V(110)/lithiophosphate-structured Li3PO4(010) | ML-r²SCAN+rVV10 (remark: this method failed a lab check) | reversible work per unit area to separate the interface into two free surfaces 0.9 J/m²